Machine-learning estimates, not calculations

Crystal  Theory  Remark  Result
cubic ScPt3(100) on top of cubic PbS(100)  ML-predicted r2SCAN+rVV10  this method failed a lab check: work of separation  interface separation energy 1.87 J m⁻²
tetragonal YSi2(001) on top of orthorhombic RuB2(110)  ML-predicted r2SCAN+rVV10  -  interface separation energy 2.62 J m⁻²
CsCl-type TbZn(100) on top of tetragonal La2O2Te(101)  ML-predicted r2SCAN+rVV10  this method failed a lab check: work of separation  interface separation energy 1.3 J m⁻²
tetragonal NbAs(103) on top of tetragonal V3B2(100)  ML-predicted r2SCAN+rVV10  -  interface separation energy 3.6 J m⁻²
bcc K(110) on top of tetragonal Si3Ge(112) [diamond structure (110)]  ML-predicted r2SCAN+rVV10  this method failed a lab check: work of separation  interface separation energy 1.16 J m⁻²
trigonal Li2CeN2(0001) on top of cubic SiC2N4(111)  ML-predicted r2SCAN+rVV10  -  interface separation energy 1.47 J m⁻²
Sn(100) on YOF(0001) (rhombohedral oxyfluoride structure)  ML-predicted r2SCAN+rVV10  this method failed a lab check: a work of adhesion's change between two substrates  work of interfacial separation per unit area 0.32 J m⁻²
tetragonal RbN3(001) on top of rhombohedral GeTe(11-20)  ML-predicted r2SCAN+rVV10  -  interface separation energy 0.32 J m⁻²
La(111) on N-ended TaN(10−12) (tungsten carbide structure)  ML-predicted r2SCAN+rVV10  this method has passed no lab check, and failed one on pairs that react  work of interfacial separation per unit area 3.26 J m⁻²
tetragonal Pd4Se(100) on top of cubic Si(100)  ML-predicted r2SCAN+rVV10  this method failed a lab check: work of separation  interface separation energy 3.89 J m⁻²
bcc V(110) on top of orthorhombic Sr3As4(010)  ML-predicted r2SCAN+rVV10  this method failed a lab check: work of separation  interface separation energy 2.75 J m⁻²
WC-type MoP(10-11) on top of tetragonal Sn(100)  ML-predicted r2SCAN+rVV10  -  interface separation energy 2.22 J m⁻²
P21/c MoO2(100) on P-3m1 Ti2O(0001)  ML-predicted r2SCAN+rVV10  -  interface separation energy 4.82 J m⁻²
rhombohedral KTbS2(0001) on top of orthorhombic AgCuS(100)  ML-predicted r2SCAN+rVV10  -  interface separation energy 0.45 J m⁻²
tetragonal YSi2(101) on top of hexagonal CaP(10-10)  ML-predicted r2SCAN+rVV10  this method failed a lab check: work of separation  interface separation energy 1.75 J m⁻²
Sr(001) on an YB-terminated aluminium diboride-type YB2(11−21) substrate  ML-predicted r2SCAN+rVV10  this method has passed no lab check, and failed one on pairs that react  work of interfacial separation per unit area 1.59 J m⁻²
monoclinic Cu2SiS3(010) on top of cubic ZnSe2(110)  ML-predicted r2SCAN+rVV10  -  interface separation energy 0.64 J m⁻²
P4/mmm FePd(101) on R-3m NaScO2(10-14)  ML-predicted r2SCAN+rVV10  this method failed a lab check: work of separation  interface separation energy 0.79 J m⁻²
hexagonal Cr2AlC(0001) on top of cubic CoAl(100)  ML-predicted r2SCAN+rVV10  -  interface separation energy 5.87 J m⁻²
orthorhombic Sr3P4(010) on top of orthorhombic PbZrO3(011)  ML-predicted r2SCAN+rVV10  -  interface separation energy 1.24 J m⁻²
cubic LaMg(110) on top of cubic ScF3(110)  ML-predicted r2SCAN+rVV10  this method failed a lab check: work of separation  interface separation energy 1.2 J m⁻²
I41/amd WB(001) on Pa-3 PdSb2(100)  ML-predicted r2SCAN+rVV10  -  interface separation energy 1.98 J m⁻²
trigonal CaMg2Sb2(0001) on top of tetragonal CuAlSe2(110)  ML-predicted r2SCAN+rVV10  -  interface separation energy 0.71 J m⁻²
cubic RuAl(110) on top of fluorite-type NiSi2(110)  ML-predicted r2SCAN+rVV10  -  interface separation energy 4.09 J m⁻²
Pt(111) on a rock salt-type KCl(001) substrate  ML-predicted r2SCAN+rVV10  this method failed a lab check: a work of adhesion's change between two substrates  work of interfacial separation per unit area 0.52 J m⁻²
cubic YPd3(100) on top of tetragonal Cu2CdSiTe4(001)  ML-predicted r2SCAN+rVV10  this method failed a lab check: work of separation  interface separation energy 1.68 J m⁻²
P4/mmm BaNb7O9(001) on I-43m Ca4Al6O13(100)  ML-predicted r2SCAN+rVV10  this method failed a lab check: work of separation  interface separation energy 1.83 J m⁻²
R-3m NaInSe2(01-12) on R-3m CuCrO2(1-102)  ML-predicted r2SCAN+rVV10  -  interface separation energy 0.58 J m⁻²
orthorhombic ScGe(010) on top of rhombohedral InGaZnO4(11-20)  ML-predicted r2SCAN+rVV10  this method failed a lab check: work of separation  interface separation energy 2.1 J m⁻²
P63/mmc Zr2InN(0001) on Pm-3m KZnF3(100)  ML-predicted r2SCAN+rVV10  this method failed a lab check: work of separation  interface separation energy 2.9 J m⁻²
Sc(0001) on a scheelite-type CaMoO4(112) substrate  ML-predicted r2SCAN+rVV10  this method failed a lab check: a work of adhesion's change between two substrates  work of interfacial separation per unit area 2.9 J m⁻²
orthorhombic Pd3Te2(010) on top of cubic Rb2Se(110)  ML-predicted r2SCAN+rVV10  this method failed a lab check: work of separation  interface separation energy 0.78 J m⁻²